Ga2(N3)Br in P4/mbm by ML-r²SCAN + spin-orbit coupling -> conduction spin splitting coefficient α 0.0000 eV Å
BaAg2SiSe2S2 in C2 by ML-r²SCAN + spin-orbit coupling -> conduction spin splitting coefficient α 0.0640 eV Å
Al7In2Sn3Cl29 in P1 by ML-r²SCAN + spin-orbit coupling -> conduction spin splitting coefficient α 0.1910 eV Å
Sr2Lu2(B2O5)(BO3)2 in P63/mmc by ML-r²SCAN + spin-orbit coupling -> conduction spin splitting coefficient α 0.0000 eV Å
Cs4TiF10 in C2 by ML-r²SCAN + spin-orbit coupling -> conduction spin splitting coefficient α 0.0382 eV Å
Bi6PuO12 in R-3 by ML-r²SCAN + spin-orbit coupling -> conduction spin splitting coefficient α 0.0000 eV Å
C15H17FV2O2 in P-1 by ML-r²SCAN + spin-orbit coupling -> conduction spin splitting coefficient α 0.0000 eV Å
FrCsH2 in R-3m by ML-r²SCAN + spin-orbit coupling -> conduction spin splitting coefficient α 0.0000 eV Å
Cs2Ga6Ge3Se14 in P-3m1 by ML-r²SCAN + spin-orbit coupling -> conduction spin splitting coefficient α 0.0000 eV Å
Cs2PbTe3O12 in R-3m by ML-r²SCAN + spin-orbit coupling -> conduction spin splitting coefficient α 0.0000 eV Å
thallium(I) hexafluoroantimonate in R-3 by ML-r²SCAN + spin-orbit coupling -> conduction spin splitting coefficient α 0.0000 eV Å
K2Zr6O13 in C2/m by ML-r²SCAN + spin-orbit coupling -> conduction spin splitting coefficient α 0.0000 eV Å